Rough figures, taken from calculations and perturbed at random.

Modelling the Si0.5Ge0.5/Si(001) heterojunction with Bi on an interfacial Ge or Si site (0.84×10¹⁴ atoms/cm²) (remark: the alloy is an ordered stand-in) with approximate DFT (r2SCAN), one finds that the energy of segregation from the silicon interior to the interface is about -0.03 eV.
Here the energy of segregation from the silicon interior to the interface for Sb_Ge or Sb_Si at the interface between Si and the Si0.75Ge0.25(001) substrate (1.66×10¹⁴ atoms/cm²) (remark: the alloy is an ordered stand-in) is given by approximate DFT (r2SCAN) as about -0.06 eV.
Note on interstitial Cl at the Ge/Si(110) interface (1.59×10¹⁴ atoms/cm²) (remark: another sort of site lies lower): energy of segregation from the germanium interior to the interface with approximate DFT (r2SCAN) is -0.03 eV.
The entry for Mg in place of Ga or In at the interface of In0.5Ga0.5As on InP(001) (1.43×10¹⁴ per cm²) records the approximate DFT (r2SCAN) segregation energy from bulk In0.5Ga0.5As as about 0.04 eV.
Here the energy of segregation from the silicon interior to the interface for the Si0.5Ge0.5/Si(001) heterojunction with Mg on an interfacial Ge or Si site (0.84×10¹⁴ atoms/cm²) (remark: the alloy is an ordered stand-in) is given by approximate DFT (r2SCAN) as -0.5 eV.
For reference, the approximate DFT (r2SCAN) segregation energy from bulk GaAs for interstitial Cu at the Al0.25Ga0.75As/GaAs(001) interface (0.78×10¹⁴ atoms/cm²) is -0.11 eV.
Checked the approximate DFT (r2SCAN) segregation energy from bulk Si0.75Ge0.25 for the Si0.75Ge0.25/Si(001) heterojunction with Te on an interfacial Ge or Si site (0.84×10¹⁴ atoms/cm²) (remark: the alloy is an ordered stand-in) and got about 0.08 eV.
The approximate DFT (r2SCAN) prediction for the segregation energy from bulk GaAs of Bi in place of As at the interface of AlAs on GaAs(001) (0.78×10¹⁴ per cm²) is 0.0 eV.
This section concerns substitutional O on the As or P site at the In0.5Ga0.5As/InP(001) heterointerface (1.43×10¹⁴ atoms/cm²), whose segregation energy from bulk In0.5Ga0.5As in approximate DFT (r2SCAN) is -0.2 eV.
Approximate DFT (r2SCAN) predicts the segregation energy from bulk GaAs for S in place of As at the interface of Al0.5Ga0.5As on GaAs(001) (0.78×10¹⁴ per cm²) to be -0.18 eV.
Q: What is the approximate DFT (r2SCAN) energy of segregation from the silicon interior to the interface for Zn in place of Ge or Si at the interface of Si0.5Ge0.5 on Si(110) (0.6×10¹⁴ per cm²) (remark: the alloy is an ordered stand-in)? A: about -0.48 eV.
Within the approximate hybrid DFT (HSE06) approximation, the segregation energy from bulk In0.5Al0.5P for the In0.5Al0.5P/In0.5Ga0.5P(001) heterostructure with an interfacial P atom replaced by Bi (1.55×10¹⁴ atoms/cm²) takes the value about -0.18 eV.
What does approximate DFT (r2SCAN) give for the segregation energy from bulk GaN of substitutional B on the Al or Ga site at the Al0.25Ga0.75N/GaN(0001) heterointerface (0.71×10¹⁴ atoms/cm²)? about 0.04 eV.
For the segregation energy from bulk AlN for substitutional In on the Al or Ga site at the AlN/GaN(0001) heterointerface (2.85×10¹⁴ atoms/cm²), the approximate DFT (r2SCAN) value is about 0.00 eV.
Density functional theory with approximate DFT (r2SCAN) puts the energy of segregation from the silicon interior to the interface for Tl in place of Ge or Si at the interface of Si0.5Ge0.5 on Si(110) (0.6×10¹⁴ per cm²) (remark: the alloy is an ordered stand-in) at -0.14 eV.
Entry for Si in place of Ga or In at the interface of In0.25Ga0.75As on GaAs(001) (1.56×10¹⁴ per cm²): approximate DFT (r2SCAN) segregation energy from bulk GaAs = about -0.1 eV.
Turning to an interstitial Li atom at the Si0.75Ge0.25-on-Si(110) interface (1.19×10¹⁴ atoms/cm²) (remark: the alloy is an ordered stand-in), the approximate DFT (r2SCAN) energy of segregation from the silicon interior to the interface amounts to -0.08 eV.
